Machine-learning estimates, not calculations

When Sb2Te(0001) (P-3m1) grown on LaFeO3(100) (Pnma) is calculated with ML-estimated r2SCAN+rVV10 (remark: this method failed a lab check: work of separation), the work of separation is 0.44 J/m².